# Machine-learning estimates for real and hypothetical materials

Al₃₅Fe₇SnAu₄ in #65; ML-PBEsol; phonon-limited resistivity at 300 K 61 μΩ cm
amorphous Zr71Cu29 oxide; ML-r2SCAN+rVV10 (remark: a learned potential made the glass); formation energy -3.18 eV/atom
amorphous Sn52As32Zn16 oxide; ML-r2SCAN+rVV10 (remark: a learned potential made the glass); Young's modulus 97 GPa
RbLiCrO₄ in #173; ML-r²SCAN; static permittivity 5.96
Pt6ZnSb in P4/mmm, (102) surface; ML-r²SCAN; surface energy 1.49 J/m2
bilayer Pt2SbTe2; ML-r2SCAN+rVV10 (remark: this method failed a lab check); work of separation 0.559 J/m²
Sc2Ru in I4/mcm; ML-r²SCAN; energy of formation -0.42 eV/atom
ZrMg (110) surface in #63; ML-r²SCAN; surface energy 1.28 J/m2
BaCu2S2 in P-3m1; ML-r2SCAN and r2SCAN+rVV10; electronic permittivity 7.87
Mg₂SiO₄ (magnesium orthosilicate) in #164, F dopant on an O site; ML-HSE06 (remark: further charges may be stable); transition level above valence band (+1/0) 5.76 eV
Er2Hg6Ge7Pt3Rh12 in Cmcm; ML-r²SCAN; plasma frequency 2.88 eV
ScBi₂Te₄Cl in #186; ML-optB86b-vdW; estimated band gap 0.77 eV
interface of β-In₀.₅Al₁.₅O₃ with β-AlGa₀.₇₅In₀.₂₅O₃, strained to β-Ga₂O₃ (010); an ML model of a dielectric-dependent hybrid + spin-orbit coupling (remark: this method failed a lab check); electron barrier from the first layer into the second -0.19 eV
melt-quenched amorphous Al₁₈.₂Si₉.₁Zr₉.₁O₆₃.₆; ML-r2SCAN+rVV10 (remark: a learned potential made the glass); Young's modulus 118 GPa
NiFe₃O(PO₄)₃ in #11, neutral vacancy on the Ni sublattice, μ_Ni at the Ni-rich limit; ML-r2SCAN+U; defect formation energy 5.83 eV
rhombohedral InSe(0001) covered by tetragonal HfO₂(001); ML-r2SCAN+rVV10 with HSE06 band edges; valence offset (film less substrate) -3.13 eV
Y₇AuS₅ in #63; ML-r²SCAN; energy of formation -1.93 eV/atom
CdZnGe₂P₄ in #82, Nd dopant on a Cd site; ML-r2SCAN with HSE06 band edges (remark: further charges may be stable; 4f levels left out); transition level above valence band (0/-1) 1.71 eV
melt-quenched amorphous SnSeS (atomic ratio Sn:Se:S = 35:20:45); ML-r²SCAN (remark: a learned potential made the glass); static dielectric constant 18.2
Au(001) on MgF2(101) (rutile structure); ML-r2SCAN+rVV10 with HSE06 band edges; electron barrier 3.82 eV
amorphous SiO2/HfO2 with an oxide layer of 50% Pm and 50% Zr, at 3.6×10¹⁴ cations/cm²; ML-r²SCAN (remark: a learned potential made the glass; this method failed a lab check; the HfO2 is largely crystalline); threshold shift -0.329 V
VPd₃ in contact with GaN(000-1); ML-r²SCAN; interface energy 1.28 J/m²
trirutile LiFe₂F₆ (100) surface in #102; ML-r²SCAN; ionization energy 5.79 eV
PdBi₂ in contact with GaN(10-10); ML-r2SCAN with HSE06 band edges (remark: this method failed a lab check); electron barrier 1.22 eV